ML estimates for real and hypothetical materials:

We ran ML-r2SCAN on CaCdHf2O6 (space group P21, monoclinic) (at 300 K) and found that its lattice contribution to thermal conductivity in the isotopically pure limit is 3.6 W/(m·K).

We ran ML-r2SCAN on HfNbGe6 (space group P4/mmm, tetragonal) and found that its plasma frequency is 4.11 eV.

When Pbcn CaB2O4(101) on Cmc21 Al4CO4(110) is calculated with ML-r²SCAN+rVV10 with HSE06 band edges, the valence band offset Ev(CaB2O4) − Ev(Al4CO4) is -1.49 eV.

We ran ML-r²SCAN+U on the (110) face of cesium tetrafluoromanganate(II) (space group I4/mmm, tetragonal) (from the bulk band edges) and found that its ionization potential (IP) is 4.96 eV.

We ran ML-r²SCAN with hybrid band edges on Al0.9Y0.1S1.5 deposited on 3C-SiC (remark: a learned potential made the glass; this method failed a lab check) and found that its conduction band offset Ec(Al0.9Y0.1S1.5) − Ec(3C-SiC) is 2.08 eV.

When C7H2BrCl2N (space group P21/c) is calculated with ML-r²SCAN+rVV10, the hole effective mass mh* is 5.0 m₀.

When the (10-1) Pd5Sn5In2 surface (space group C2/m, monoclinic) is calculated with ML-r2SCAN, the E_vac − EF is 4.38 eV.

When Sr2XeF8 (space group P4/mnc, tetragonal) is calculated with ML-r²SCAN+rVV10, the predicted band-gap energy is 2.41 eV.

When La4MgPd5 (space group P4/mmm) is calculated with ML-r2SCAN, the shear modulus is 20.3 GPa.

We ran ML-r²SCAN+rVV10 on the (102) surface of SrCaTl4Sb2 (space group I-42m) and found that its surface energy per unit area is 0.55 J m⁻².

When Ca3CuRhO6 (space group C2/c, monoclinic) is calculated with ML-PBEsol+U (remark: without LO-TO splitting), the highest phonon wavenumber at q = 0 (without LO–TO splitting) is 638 cm-1.

When Si0.72Al0.22Mg0.06O1.83 glass is calculated with ML-r²SCAN+rVV10 (remark: a learned potential made the glass), the E_form is -3.00 eV/atom.